Surrogate-model predictions.

LaCO [C2/m, No. 12] | ML-hybrid DFT (HSE06) | ε_inf: 4.0
AlNbO3 [P-1, No. 2] | ML-DFT (r2SCAN) | ε_inf: 7.0
Ca4Te3S [Cmmm] | ML-r2SCAN and r2SCAN+rVV10 | ε_inf: 5.7
BiGa3(ScO3)4 [R32, No. 155] | ML-DFT (r2SCAN) | ε_inf: 4.7
AcPaS4 [R-3m, No. 166] | ML-r2SCANh | ε_inf: 7.2
MgSe [F-43m] | ML-HSEsol | ε_inf: 4.2
Ag5BiBr8 [I-4m2, No. 119] | ML-hybrid DFT (HSE06) | ε_inf: 4.5
Al(NH3)Br3 [R3m, No. 160] | ML-DFT (r2SCAN) | ε_inf: 2.9